The following values are all machine-learning estimates of the named functional's results, rather than calculations or measurements. Some random noise has been added.

Density functional theory with estimated r2SCAN puts the segregation energy (energy change on moving the dopant from inside the semiconductor to its most stable interface site) for an extra Mo atom between lattice sites placed at the Cd (hcp)-on-SiGe(110) interface (remark: an idealized interface) at -0.9 eV.
In the case of the YSi (CrB type)/Ge(110) heterointerface hosting the Co_i defect (remark: an idealized interface), the solute segregation energy (energy with the dopant at its preferred interface site less that with it in the semiconductor) from estimated r2SCAN is -2.1 eV.
Next is the Hf_i defect at the interface between Gd and Si(001) (remark: an idealized interface), where estimated r2SCAN puts the interface segregation energy (lowest-energy interface site minus semiconductor bulk site) at -2.3 eV.
Checked the estimated r2SCAN segregation energy (best interface site versus semiconductor bulk, negative values favour pile-up) for the Ti_i defect at an interface site in the NiAs2/Si(001) stack (remark: an idealized interface) and got -2.4 eV.
Estimated r2SCAN predicts the segregation energy (dopant energy at the best interface site minus that inside the semiconductor) for substitutional Sn on the Si site at the boundary between Si(001) and a film of amorphous La0.8Si0.2O1.6 (remark: an idealized interface; a learned potential made the glass) to be -0.1 eV.
Estimated r2SCAN predicts the dopant segregation energy for the TiAl/SiGe(001) heterointerface hosting an extra Fe atom between lattice sites (remark: an idealized interface) to be -2.5 eV.
The minimum segregation energy (interface minus semiconductor interior, at the most favourable site) for Zn on the Si sublattice placed at the Gd-on-Si(001) interface (remark: an idealized interface), according to estimated r2SCAN, is about -1.81 eV.
In this work, the segregation energy per atom (most stable interface position minus a position inside the semiconductor) for the Zr_i defect at the amorphous Zr0.9Al0.1O1.95/Si(001) interface (remark: an idealized interface; a learned potential made the glass) at the estimated r2SCAN level is -0.9 eV.
If you need the dopant segregation energy (positive if the dopant prefers the semiconductor interior to every interface site) for a substitutional C atom at the interface between IrGe (MnP type) and Ge(110) (remark: an idealized interface), estimated r2SCAN gives about -0.47 eV.
The estimated r2SCAN result for the bulk-to-interface transfer energy (dopant energy at the best interface site minus that in the semiconductor) of Pt at an interstitial site at an interface site in the V3Si (A15)/Si(110) stack (remark: an idealized interface) is about -2.71 eV.
The estimated r2SCAN functional places the energy of segregation (dopant at the optimal interface site minus dopant in the semiconductor) for interstitial Hf at the Si(001) face beneath a layer of Lu (remark: an idealized interface) at about -3.21 eV.
Question: For a single Pd interstitial at the Mo3Ge/Ge(110) interface (remark: an idealized interface), what is the interface segregation energy (referenced to the dopant inside the semiconductor, negative if the best interface site attracts it) in estimated r2SCAN? Answer: about -1.8 eV.
For Cr at an interstitial site at the plane of contact between Ru and Si(111) (remark: an idealized interface), the segregation energy (best interface site versus semiconductor bulk, negative values favour pile-up) expected from estimated r2SCAN is about -1.87 eV.
